Output of a DFT surrogate for possibly hypothetical materials.

[ML-r²SCAN] amorphous Si59H41 at 2.146 g/cm³ (remark: a learned potential made the glass): low-frequency dielectric constant = 12.2
[ML-r²SCAN] amorphous Hf0.52Pb0.48O1.52 (remark: a learned potential made the glass): low-frequency dielectric constant = 21.2
[ML-r²SCAN] amorphous Ta0.51Y0.49O2.01 (remark: a learned potential made the glass): low-frequency dielectric constant = 19.3
[ML-r²SCAN] amorphous Zn92Ge4Si4 oxide (remark: a learned potential made the glass): low-frequency dielectric constant = 11.7
[ML-r²SCAN] amorphous Si0.58Y0.17Al0.17Ti0.08O1.83 (remark: a learned potential made the glass): low-frequency dielectric constant = 7.29
[ML-r²SCAN] amorphous Sn59Hf26Si15 oxide (remark: a learned potential made the glass): low-frequency dielectric constant = 13.7
[ML-r²SCAN] amorphous H45Si26C22N7 at 2.273 g/cm³ (remark: a learned potential made the glass): low-frequency dielectric constant = 6.82
[ML-r²SCAN] amorphous N51Ta28Si21 oxide (remark: a learned potential made the glass): low-frequency dielectric constant = 10.5
[ML-r²SCAN] amorphous Zn68Mg20Ge12 oxide (remark: a learned potential made the glass): low-frequency dielectric constant = 11.3
[ML-r²SCAN] amorphous In87Si13 oxide (remark: a learned potential made the glass): low-frequency dielectric constant = 14.7
[ML-r²SCAN] amorphous B86Co14 oxide (remark: a learned potential made the glass): low-frequency dielectric constant = 4.27
[ML-r²SCAN] amorphous Se87Si13 (remark: a learned potential made the glass): low-frequency dielectric constant = 7.08
[ML-r²SCAN] amorphous Si71Ti19N10 oxide (remark: a learned potential made the glass): low-frequency dielectric constant = 5.51
[ML-r²SCAN] amorphous Ge44Sb4Se28Te24 (remark: a learned potential made the glass): low-frequency dielectric constant = 26.3
[ML-r²SCAN] amorphous Si0.83Zr0.17OxNy (N/(N+O) = 0.41) (remark: a learned potential made the glass): low-frequency dielectric constant = 8.0
[ML-r²SCAN] amorphous La0.95Al0.05O1.5 (remark: a learned potential made the glass): low-frequency dielectric constant = 26.2
[ML-r²SCAN] amorphous Y59Zr23Co18 oxide (remark: a learned potential made the glass): low-frequency dielectric constant = 19.7
[ML-r²SCAN] amorphous Ti0.59Hf0.32Nb0.09O2.045 (remark: a learned potential made the glass): low-frequency dielectric constant = 25.5
[ML-r²SCAN] amorphous Ti0.92B0.05Zr0.03OxNy (N/(N+O) = 0.37) (remark: a learned potential made the glass): low-frequency dielectric constant = 34.4
[ML-r²SCAN] amorphous Li0.93Sr0.07O0.535 (remark: a learned potential made the glass): low-frequency dielectric constant = 9.0
[ML-r²SCAN] amorphous Zr0.42Hf0.4Ti0.18O2 (remark: a learned potential made the glass): low-frequency dielectric constant = 22.5
[ML-r²SCAN] amorphous Ga25Ge15S19Te41 (remark: a learned potential made the glass): low-frequency dielectric constant = 17.2
[ML-r²SCAN] amorphous Al0.56Ca0.3Si0.1Hf0.04O1.42 (remark: a learned potential made the glass): low-frequency dielectric constant = 9.5
[ML-r²SCAN] amorphous Ta0.51Ti0.29Al0.2O2.155 (remark: a learned potential made the glass): low-frequency dielectric constant = 18.0
[ML-r²SCAN] amorphous Fe56In24Nb20 oxide (remark: a learned potential made the glass): low-frequency dielectric constant = 18.0
[ML-r²SCAN] amorphous Si0.57Al0.3Y0.13OxNy (N/(N+O) = 0.42) (remark: a learned potential made the glass): low-frequency dielectric constant = 9.1
[ML-r²SCAN] amorphous Ti80Al12Li8 oxide (remark: a learned potential made the glass): low-frequency dielectric constant = 26.4
[ML-r²SCAN] amorphous Al0.76Sn0.24O1.62 (remark: a learned potential made the glass): low-frequency dielectric constant = 10.4
[ML-r²SCAN] amorphous Ge19S58Sb23 (remark: a learned potential made the glass): low-frequency dielectric constant = 12.1
[ML-r²SCAN] amorphous Nb40Hf33Lu27 oxide (remark: a learned potential made the glass): low-frequency dielectric constant = 19.0
[ML-r²SCAN] amorphous As37Ge10Li16Se37 (remark: a learned potential made the glass): low-frequency dielectric constant = 12.9
[ML-r²SCAN] amorphous Si84Al16 oxynitride with 22% N (remark: a learned potential made the glass): low-frequency dielectric constant = 5.26